Crystal & Symmetry & Case & Method & Remark & Result \\
\hline
Si$_3$Ag$_8$Hg$_7$B$_2$S$_{20}$ & P$\bar{3}$m1 & vacancy on the sulfur sublattice & ML-DD-RSH-CAM & further charges may be stable & (0/−) CTL above the VBM 1.9 eV \\
diiron nitride (Fe$_2$N) & P$\bar{3}$1m & V$_{\mathrm{Fe}}$ migration, path: the easiest & ML-r²SCAN on a learned potential's paths & - & E$_m$ 1.2 eV \\
KLaCF$_6$ & P2$_1$/c & - & ML-HSE06 & - & predicted bandgap energy 8.1 eV \\
B1 americium phosphide & - & - & ML-r2SCAN & - & unscreened plasma frequency 3.2 eV \\
ScNi2Al2 & I4/mmm & neutral Sc vacancy, Sc-rich & ML-r2SCAN & - & formation enthalpy 3.5 eV \\
Al$_{0.6875}$Ga$_{0.3125}$As$_{0.375}$Sb$_{0.625}$/MgSe$_{0.75}$Te$_{0.25}$ heterojunction, pseudomorphic on GaSb(001) & - & - & ML-HSE06 + SOC & this method failed a lab check & valence band offset E$_v$(first layer) − E$_v$(second layer) 1.6 eV \\
yttrium nitride (YN) & I4$_1$md & - & ML-r2SCAN & without LO-TO splitting & maximum zone-center phonon frequency (no LO-TO splitting) 349 cm-1 \\
Si (110) with a PtBi$_2$ overlayer, with In segregated at the interface & - & - & ML-r²SCAN with HSE06 band edges & this method failed a lab check & Schottky barrier to the conduction band 0.7 eV \\
film of KF (100) on LaInO$_3$ (100) & - & - & ML-r²SCAN+rVV10 with HSE06 band edges & - & valence band offset E$_v$(film) − E$_v$(substrate) -2.9 eV \\
RaAg2O4 & I41/a & (001) surface & ML-r2SCAN & - & surface energy 1.1 J m-2 \\
Li$_3$Tb$_3$TeICl$_{12}$ & C2/c & - & ML-r²SCAN+rVV10 & 4f levels left out & predicted bandgap energy 1.1 eV \\
glassy silicon strontium oxynitride (Si$_{0.84}$Sr$_{0.16}$O$_{1.408}$N$_{0.288}$) & - & - & ML-r²SCAN+rVV10 & a learned potential made the glass & formation energy -2.7 eV/atom \\
melt-quenched amorphous Al–Zr–As (73 at.% Al, 23 at.% Zr and 4 at.% As) & - & - & ML-r²SCAN+rVV10 & a learned potential made the glass & density 4.4 g/cm3 \\
Co5PdZr4 & P4/mmm & - & ML-r2SCAN & without LO-TO splitting & maximum zone-center phonon frequency (no LO-TO splitting) 258 cm-1 \\
LaTi3O6 & C2/c & (111) surface, from the bulk band edges & ML-r2SCAN & - & E$_{vac}$ − E$_{VBM}$ 3.2 eV \\
HfTi$_3$Zn$_4$Cu$_{24}$ & Cm & - & ML-r²SCAN+rVV10 & - & bulk modulus K 158 GPa \\